Machine-learning estimates for materials that may not exist:

ML-r²SCAN run on tetragonal ordered Ca3Mg0.5Zn0.5 in I4/mmm finished: reflectivity (650 nm) = 78.1 %